Estimated by a model fitted to DFT

With ML-predicted HSE06, we obtain for the H interstitial with La substituting for Ga as its nearest neighbour in wurtzite GaN (P63mc) a binding energy of the -1 complex of 0.46 eV.

With ML-estimated hybrid DFT (HSE06), we obtain for interstitial Mn next to interstitial vanadium (V, which isn't a vacancy) in MgO (Fm-3m) an association energy (positive if bound) for (Mn_i–vanadium_i)^{+2} formed from Mn_i^{+1} + vanadium_i^{+1} of 0.56 eV.

With ML-predicted r2SCAN, we obtain for Co interstitial in charge state 0 in tetragonal ZrO2 a long-range migration barrier of 1.42 eV.

With ML-HSE06, we obtain for Hf on Si moving with a neighbouring V_Si in charge state -1 in SiC (3C) a kinetic barrier to long-range diffusion of 4.16 eV.

Calculations on interstitial vanadium diffusion in anatase TiO2 (q = +2) with ML-DFT-r2SCAN yield a migration barrier of 1.23 eV.

With ML-estimated HSE06, we obtain for the first-neighbour pair formed by a single Y atom replacing Al and the Ag_Al substitutional defect in θ-Al2O3 a fixed-charge binding energy (q = -2) of 0.17 eV.

Calculations on a complex of La on the Si site and a vacant Si site in beta-Si3N4 with estimated HSE06 yield a binding energy with the Fermi level at the valence band's top of 3.58 eV.

With surrogate r2SCAN, we obtain for P migration by the vacancy mechanism in ZnSe (F-43m) (zinc-blende, on Se's site, paired with a vacancy of Se, charge -1) an activation energy for migration of 2.35 eV.

Calculations on a Na atom at an interstitial site beside C on the Si site in zinc-blende SiGe (F-43m) (an ordered alloy) with surrogate HSE06 yield a binding energy (positive if they attract) (between neutral defects) of -0.04 eV.

With estimated r2SCAN, we obtain for P_Ta–V_Ta pair in TaN (P-6m2) (WC-type) a migration energy of 3.71 eV.

With surrogate HSE06, we obtain for a complex of Ag on the Si site and Al on the Si site in silicon (remark: shallow levels aren't counted) a 0/-1 thermodynamic level (from VBM) of 0.62 eV.

Calculations on the Mg_La-H_i pair in hexagonal La2O3 with surrogate HSE06 yield a complex binding energy with E_F at mid-gap of 0.65 eV.

With estimated HSE06, we obtain for a single Re atom replacing Ga with the Hf-on-Ga substitution as its nearest neighbour in β-Ga2O3 (remark: shallow levels aren't counted) a location of ε(+2/+1) above the valence band edge of 3.17 eV.

With ML-r2SCAN, we obtain for the 0 state of Pd_int in LaAlO3 (R-3c) (rhombohedral) an energy barrier for diffusion (excluding formation) of 1.12 eV.

Calculations on substitutional Ta on the Hf site next to the Ta_Hf substitutional defect in HfZrO4 (Pc) (an ordered alloy) with estimated HSE06 yield an energy lowering upon pairing, Ta_Hf(-1) + Ta_Hf(0) → Ta_Hf–Ta_Hf(-1) of 0.28 eV.

With surrogate r2SCAN, we obtain for S_int [-2] in Sc2O3 (Ia-3) (bixbyite) a migration barrier of 1.87 eV.

With ML-estimated HSE06, we obtain for the B_Si-Fe_Si pair in α-quartz SiO2 (P3221) a complex binding energy, B_Si(0) + Fe_Si(+1) → B_Si–Fe_Si(+1) of 0.73 eV.

With ML-estimated HSE06, we obtain for substitutional Zn on the In sublattice next to interstitial N in bixbyite In2O3 (remark: shallow levels aren't counted) a (+2/+1) level measured from the valence band maximum of 0.96 eV.

With ML-estimated HSE06, we obtain for the Mg_Sn-Fe_i complex in rutile SnO2 a binding energy for Mg_Sn(-2) + Fe_i(+2) → Mg_Sn–Fe_i(0) of 2.78 eV.

Calculations on a nearest-neighbor pair of Hf at a Sr site and an Al atom occupying a Ti site in tetragonal SrTiO3 with ML-estimated HSE06 (remark: shallow levels aren't counted) yield a ε(+3/+1) measured down from the conduction band edge of 3.04 eV.

Calculations on a nearest-neighbor pair of substitutional barium on the zinc sublattice and silver on the indium site in InGaZnO4 (P2/m) (an ordered alloy) with surrogate HSE06 (remark: shallow levels aren't counted) yield a ε(+2/+1) above the valence band maximum of 0.11 eV.

With ML-HSE06, we obtain for substitutional zinc on the indium sublattice paired with zirconium at an indium site in zinc-blende InP a Fermi-level-dependent binding energy at the conduction band's bottom of 0.29 eV.

Calculations on Nb migration by the interstitial mechanism in GeO2 (P42/mnm) (rutile, charge +4) with ML-r2SCAN yield a kinetic barrier to long-range diffusion of 1.49 eV.

With ML-predicted HSE06, we obtain for a single Cd vacancy and the Mn interstitial side by side in zinc-blende CdTe an equilibrium binding energy at the conduction band's bottom of 0.81 eV.

Calculations on Lu migration by the interstitial mechanism in ZnTe (F-43m) (zinc-blende, charge +1) with surrogate r2SCAN yield an energy barrier for diffusion (excluding formation) of 1.37 eV.

Calculations on a complex of C substituting for As and a Cr_i interstitial in In0.5Ga0.5As, with In and Ga in alternate (001) planes (the real alloy is mostly random) with surrogate HSE06 yield a binding energy in the neutral charge state of 1.22 eV.

Calculations on the nearest-neighbour pair of substitutional N on the O site and C substituting for O in alpha-SnO with ML-predicted HSE06 yield a Fermi-level-dependent binding energy at mid-gap of 1.59 eV.

With ML-HSE06, we obtain for a nearest-neighbor pair of In in place of one Ga atom and F on the Sb site in zinc-blende GaSb (F-43m) a fixed-charge binding energy for F_Sb(-2) + In_Ga(0) → F_Sb–In_Ga(-2) of 0.59 eV.

Calculations on Hf on B's site next to O on N's site in h-BN (P63/mmc) with estimated HSE06 (remark: shallow levels aren't counted) yield a transition level above valence band (0/-1) of 5.28 eV.

Calculations on vacancy-mediated Se_O (V_O partner) in charge state 0 in HfSiO4 (zircon-type) with ML-predicted r2SCAN yield a diffusion barrier of 4.23 eV.

With ML-estimated HSE06, we obtain for Be on Ga's site next to Na on Ga's site in cubic GaP (remark: shallow levels aren't counted) a transition level above valence band (-1/-2) of 0.61 eV.

Calculations on Li on B's site next to Mo on B's site in zinc-blende BAs with surrogate HSE06 yield a neutral-state association energy of 2.22 eV.